Surrogate-model predictions

Compound & Space group & Case & Theory & Remark & Charge-state transition level (2+/0) under the CBM [eV] \\
\hline
ordered Hf0.5Zr0.5O2 & #7 & Ta-Sb pair (Ta_{Hf}–Sb_{Zr}), ordered alloy structure & ML-estimated HSE06 & shallow levels aren't counted & 1.79 \\